# Properties predicted by machine learning for possibly hypothetical materials (not simulated directly)

ML-r2SCAN+rVV10 run on a-Si0.73B0.15La0.12O1.31N0.37 (remark: a learned potential made the glass) finished: density = 3.0 g/cm³
ML-r²SCAN run on Sc4Ag2GaAl (space group R-3m, rhombohedral) finished: bulk modulus = 86 GPa
ML-r²SCAN run on Ca4ThPa2Br6O8 (space group Cmc21, orthorhombic) finished: bulk modulus = 46 GPa
an ML model of the study of adsorption in HSE06 (starting from r2SCAN+rVV10's structures) run on LuOsGe(101) (space group Pnma, orthorhombic) finished: adsorption energy of O by HSE06 = -1.6 eV
ML-r2SCAN+rVV10 run on P63/mmc C(0001) on P6/mmm YGa2(11-20) (remark: this method failed a lab check) finished: work of separation = 0.4 J/m²
ML-r²SCAN run on BaZnSn3 (space group Pm, monoclinic) finished: plasma frequency = 4.2 eV
ML-r2SCAN+rVV10 with HSE06 band edges run on cubic PrCd(100) deposited on trigonal CaMg2As2(0001) (remark: this method failed a lab check; 4f levels left out) finished: electron barrier = 0.4 eV
ML-r2SCAN+rVV10 run on MgCd4Pb7Se12 (space group P2/c) (remark: without LO-TO splitting) finished: highest zone-center phonon frequency = 191 cm-1
ML-r²SCAN run on Sc4Te4Se (space group C2/m), (001) surface finished: work function = 4.3 eV
ML-r2SCAN+rVV10 run on SiSCl2 (space group Pna21, orthorhombic) finished: mean lattice thermal conductivity with one isotope of each element at 300 K by the Boltzmann equation in r2SCAN = 1.0 W/(m K)
ML-r²SCAN run on Ag3Nb2Ga3 (space group P63/mcm, hexagonal), Nb_Ag + Ag_Nb antisite pair, charge: 0 finished: energy to exchange two nearby atoms = 1.5 eV
ML-r2SCAN+U run on vanadium(III) phosphate (space group Pnma, orthorhombic), at 300 K finished: isotopically pure lattice thermal conductivity = 12 W/(m K)
ML-r2SCANh run on Ba2PbTa2WO12 (space group P3, trigonal) (remark: without LO-TO splitting) finished: highest zone-center phonon frequency = 822 cm-1
ML-r2SCAN+rVV10 run on Mg(0001) on Li2O(111) (antifluorite structure) (remark: this method failed a lab check) finished: work of separation = 0.3 J/m²
ML-HSE06 run on L-Mg2NF(001), from the bulk band edges finished: ionization energy = 4.8 eV
ML-RPBE run on LaIr3Pt2(0001) (space group P6/mmm, hexagonal) finished: adsorption energy of H by RPBE = -0.6 eV